According to ML-r2SCAN+rVV10, Rh$_{3}$InS$_{6}$ [I4$_{1}$/amd, tetragonal] has a hole mass of 2.50 m_e.
At the ML-r2SCAN+U level, GaCuKF$_{6}$ [Pnma, orthorhombic] shows a hole mass of 22.6 m_e.